1. BiTaO$_{4}$ (#13), vanadium substituting for Ta: an ML model of the study of a defect (r²SCAN, against HSE06's band edges) (remark: further charges may be stable) E$_{f}$(defect) at E$_{F}$ = (E$_{V}$ + E$_{C}$)/2 for the most favorable chemical potentials 0.6 eV
2. In$_{4}$Sn$_{3}$O$_{12}$ (#2), interstitial H: an ML model of the study of a defect (r²SCAN, against HSE06's band edges) (remark: further charges may be stable) E$_{f}$(defect) at E$_{F}$ = (E$_{V}$ + E$_{C}$)/2 for the most favorable chemical potentials -0.9 eV
3. PaSbO$_{4}$ (#33), Cl substituting for O: an ML model of the study of a defect (r²SCAN, against HSE06's band edges, with one trapped carrier's self-interaction removed) (remark: further charges may be stable) E$_{f}$(defect) at E$_{F}$ = (E$_{V}$ + E$_{C}$)/2 for the most favorable chemical potentials 1.3 eV
4. Sr24TiGe7O40 (Imm2), I on O's site, in the growth that favours it most: ML-r²SCAN with HSE06 band edges (remark: further charges may be stable) formation energy (E$_{F}$ = E$_{g}$/2) 1.9 eV
5. Np$_{4}$PuS$_{10}$ (#87), Cl substituting for S, under the most favorable growth conditions for the defect: ML-r²SCAN+rVV10 with HSE06 band edges (remark: further charges may be stable) formation energy (E$_{F}$ = E$_{g}$/2) -0.3 eV
6. CdGa$_{4}$As$_{4}$S (#160), Li substituting for Cd, under the most favorable growth conditions for the defect: ML-r²SCAN with HSE06 band edges (remark: further charges may be stable) formation energy (E$_{F}$ = E$_{g}$/2) 0.1 eV
7. In3AsSe3 (Cm), I on Se's site, in the growth that favours it most: ML-r²SCAN+rVV10 with HSE06 band edges (remark: further charges may be stable) formation energy (E$_{F}$ = E$_{g}$/2) 0.3 eV
8. SrLi$_{2}$S$_{2}$ (#141), Li self-interstitial, under the most favorable growth conditions for the defect: ML-r²SCAN+rVV10 with HSE06 band edges (remark: further charges may be stable) formation energy (E$_{F}$ = E$_{g}$/2) -0.5 eV
9. BaS (Fm-3m), Mg on Ba's site, in the growth that favours it most: ML-r²SCAN+rVV10 with HSE06 band edges (remark: further charges may be stable) formation energy (E$_{F}$ = E$_{g}$/2) 1.2 eV
10. α-La$_{2}$W$_{2}$O$_{9}$, interstitial H: an ML model of the study of a defect (r²SCAN, against HSE06's band edges, with one trapped carrier's self-interaction removed) (remark: further charges may be stable) E$_{f}$(defect) at E$_{F}$ = (E$_{V}$ + E$_{C}$)/2 for the most favorable chemical potentials -0.3 eV
11. DyBi$_{2}$O$_{4}$I (#123), Sn substituting for Bi, under the most favorable growth conditions for the defect: ML-r²SCAN with HSE06 band edges (remark: further charges may be stable) formation energy (E$_{F}$ = E$_{g}$/2) 1.5 eV
12. Hg$_{2}$CdTe$_{3}$ (#9), interstitial Cu: an ML model of the study of a defect (r²SCAN+rVV10, against HSE06's band edges) (remark: further charges may be stable) E$_{f}$(defect) at E$_{F}$ = (E$_{V}$ + E$_{C}$)/2 for the most favorable chemical potentials 0.5 eV
13. K$_{4}$BeP$_{14}$ (#1), Fe substituting for Be, under the most favorable growth conditions for the defect: ML-r²SCAN+rVV10 with HSE06 band edges (remark: further charges may be stable) formation energy (E$_{F}$ = E$_{g}$/2) 1.1 eV
14. Y2Se3 (P21/c), Ca on Y's site, in the growth that favours it most: ML-r²SCAN with HSE06 band edges (remark: further charges may be stable) formation energy (E$_{F}$ = E$_{g}$/2) 0.1 eV
15. Ag$_{2}$HgGeTe$_{2}$S$_{2}$ (#5), interstitial H: an ML model of the study of a defect (r²SCAN+rVV10, against HSE06's band edges) (remark: further charges may be stable) E$_{f}$(defect) at E$_{F}$ = (E$_{V}$ + E$_{C}$)/2 for the most favorable chemical potentials 1.0 eV
16. As$_{4}$S$_{4}$ (#14), interstitial Sb: an ML model of the study of a defect (r²SCAN+rVV10, against HSE06's band edges) (remark: further charges may be stable) E$_{f}$(defect) at E$_{F}$ = (E$_{V}$ + E$_{C}$)/2 for the most favorable chemical potentials 2.2 eV
17. Rb$_{3}$AgO (#221), As substituting for Rb: an ML model of the study of a defect (r²SCAN, against HSE06's band edges) (remark: further charges may be stable) E$_{f}$(defect) at E$_{F}$ = (E$_{V}$ + E$_{C}$)/2 for the most favorable chemical potentials 1.9 eV
18. BaSr$_{2}$MgSi$_{2}$O$_{8}$ (#164), Li substituting for Mg, under the most favorable growth conditions for the defect: ML-r²SCAN with HSE06 band edges (remark: further charges may be stable) formation energy (E$_{F}$ = E$_{g}$/2) -0.8 eV
19. Li$_{2}$CaHgAl$_{6}$Si$_{6}$O$_{24}$ (#147), Al self-interstitial, under the most favorable growth conditions for the defect: ML-r²SCAN with HSE06 band edges (remark: further charges may be stable) formation energy (E$_{F}$ = E$_{g}$/2) 4.1 eV
20. MgHgSe$_{2}$ (#122), Se monovacancy, under the most favorable growth conditions for the defect: ML-r²SCAN+rVV10 with HSE06 band edges (remark: further charges may be stable) formation energy (E$_{F}$ = E$_{g}$/2) 1.5 eV
21. AgTaP$_{2}$O$_{6}$(P$_{2}$O$_{7}$) (#19), interstitial Be: an ML model of the study of a defect (r²SCAN, against HSE06's band edges, with one trapped carrier's self-interaction removed) (remark: further charges may be stable) E$_{f}$(defect) at E$_{F}$ = (E$_{V}$ + E$_{C}$)/2 for the most favorable chemical potentials 2.2 eV
22. GaSb (#216), Si substituting for Ga, under the most favorable growth conditions for the defect: ML-r²SCAN+rVV10 with HSE06 band edges (remark: further charges may be stable) formation energy (E$_{F}$ = E$_{g}$/2) 0.8 eV
23. ZnCd4Te5 (I-4m2), interstitial Te, in the growth that favours it most: ML-r²SCAN+rVV10 with HSE06 band edges (remark: further charges may be stable) formation energy (E$_{F}$ = E$_{g}$/2) 1.7 eV
24. Ba2Sn3O8 (C2/m), Ag on Sn's site, in the growth that favours it most: ML-r²SCAN with HSE06 band edges (remark: further charges may be stable) formation energy (E$_{F}$ = E$_{g}$/2) 2.5 eV
25. CaAcAl3O7 (P21), interstitial Na: an ML model of the study of a defect (r²SCAN, against HSE06's band edges) (remark: further charges may be stable) E$_{f}$(defect) at E$_{F}$ = (E$_{V}$ + E$_{C}$)/2 for the most favorable chemical potentials -0.6 eV
26. SrGeO$_{3}$ (#14), interstitial H: an ML model of the study of a defect (r²SCAN, against HSE06's band edges) (remark: further charges may be stable) E$_{f}$(defect) at E$_{F}$ = (E$_{V}$ + E$_{C}$)/2 for the most favorable chemical potentials 0.3 eV
27. ZnBe$_{4}$Se$_{5}$ (#36), interstitial H: an ML model of the study of a defect (r²SCAN, against HSE06's band edges) (remark: further charges may be stable) E$_{f}$(defect) at E$_{F}$ = (E$_{V}$ + E$_{C}$)/2 for the most favorable chemical potentials 2.0 eV
28. GeO (#29), Ga substituting for Ge, under the most favorable growth conditions for the defect: ML-r²SCAN+rVV10 with HSE06 band edges (remark: further charges may be stable) formation energy (E$_{F}$ = E$_{g}$/2) 0.8 eV
29. Sc2GaSnSbPbS10 (P-1), interstitial S, in the growth that favours it most: ML-r²SCAN+rVV10 with HSE06 band edges (remark: further charges may be stable) formation energy (E$_{F}$ = E$_{g}$/2) 1.0 eV
30. In2MgPtO6 (P21/c), In vacancy, in the growth that favours it most: ML-r²SCAN with HSE06 band edges (remark: further charges may be stable) formation energy (E$_{F}$ = E$_{g}$/2) 2.6 eV
31. MgZnIn$_{2}$SeS$_{3}$ (#187), S monovacancy, under the most favorable growth conditions for the defect: ML-r²SCAN+rVV10 with HSE06 band edges (remark: further charges may be stable) formation energy (E$_{F}$ = E$_{g}$/2) 1.4 eV
32. HgPbP$_{14}$ (#62), Hg monovacancy, under the most favorable growth conditions for the defect: ML-r²SCAN with HSE06 band edges (remark: further charges may be stable) formation energy (E$_{F}$ = E$_{g}$/2) 0.9 eV